These calculated values have been blurred a little, so none is exact

HfO2 [Pca21], C on O's site next to interstitial H by approximate HSE06 => association energy ((C_O–H_i)^{+1} from C_O^{0} + H_i^{+1}, positive means attraction) 1.5 eV